tetragonal PdSe(001)/tetragonal ZrO2(001) stack; ML-r2SCAN+rVV10 with HSE06 band edges; valence band step from ZrO2 to PdSe 3.32 eV